Estimated by a model fitted to DFT

ML-r²SCAN+rVV10 gives a K(110) coating on Si-terminated RuSi(111) (remark: this method has passed no lab check, and failed one on pairs that react) an ideal work of separation (W_sep) of 1.33 J/m2.